Cd2O3Zn (space group Imm2), Cd-site Er (Er_Cd) by ML-DD-RSH-CAM (remark: further charges may be stable; 4f levels left out) → (0/+) thermodynamic transition level below the conduction band edge 0.1 eV
Al2As3In (space group Cc), In-site Pt (Pt_In) by ML-r²SCAN+rVV10 with HSE06 band edges (remark: further charges may be stable) → (0/+) thermodynamic transition level below the conduction band edge 1.6 eV
S4SnZn2 (space group I-4), Sn-site Sb (Sb_Sn) by ML-r²SCAN+rVV10 with HSE06 band edges (remark: further charges may be stable) → (0/+) thermodynamic transition level below the conduction band edge 1.0 eV
KSe2Sm (space group R-3m), K interstitial (K_i) by ML-DD-RSH-CAM (remark: further charges may be stable; 4f levels left out) → (0/+) thermodynamic transition level below the conduction band edge 0.1 eV
Li4O4Si (space group C2), Si-site P (P_Si) by ML-r²SCAN with HSE06 band edges (remark: further charges may be stable) → (0/+) thermodynamic transition level below the conduction band edge 1.7 eV
MgP2O6 (space group C2/c), F on O's site by ML-DFT-HSE06 (remark: further charges may be stable) → (0/+) thermodynamic transition level below the conduction band edge 3.0 eV
Cd3HgSe4 (space group Pmn21), H interstitial (H_i) by ML-DD-RSH-CAM (remark: further charges may be stable) → (0/+) thermodynamic transition level below the conduction band edge 0.0 eV
CsO2Sc (space group R-3m), O-site F (F_O) by ML-DFT-HSE06 (remark: further charges may be stable) → (0/+) thermodynamic transition level below the conduction band edge 0.0 eV
CdS (space group P63mc), Y on Cd's site by ML-r²SCAN+rVV10 with HSE06 band edges (remark: further charges may be stable) → (0/+) thermodynamic transition level below the conduction band edge 0.0 eV
Bi2O7Sr2 (space group Imma), O-site S (S_O) by ML-DFT-HSE06 (remark: further charges may be stable) → (0/+) thermodynamic transition level below the conduction band edge 0.1 eV
CaIn2S4 (space group Cccm), Sn on In's site by ML-r²SCAN with HSE06 band edges (remark: further charges may be stable) → (0/+) thermodynamic transition level below the conduction band edge 0.8 eV
MgSe8Zn7 (space group F-43m), Zn-site Al (Al_Zn) by ML-DFT-HSE06 (remark: further charges may be stable) → (0/+) thermodynamic transition level below the conduction band edge 0.0 eV
trigonal F6GeRb2, F vacancy (V_F) by ML-r²SCAN with HSE06 band edges (remark: further charges may be stable) → (0/+) thermodynamic transition level below the conduction band edge 3.1 eV
antiperovskite BiNSr3, N-site O (O_N) by ML-DD-RSH-CAM (remark: further charges may be stable) → (0/+) thermodynamic transition level below the conduction band edge 0.0 eV
PdS (space group P42/m), S-site F (F_S) by ML-DD-RSH-CAM (remark: further charges may be stable) → (0/+) thermodynamic transition level below the conduction band edge 0.0 eV
CuIn2PS2 (space group I-4m2), Cu-site Ni (Ni_Cu) by ML-DFT-HSE06 (remark: further charges may be stable) → (0/+) thermodynamic transition level below the conduction band edge 0.2 eV